Surrogate-model predictions

h-BN in P63/mmc, C on N's site next to Ca on B's site by ML-predicted HSE (remark: shallow levels aren't counted) => E(1+/2+) - E_VBM 0.56 eV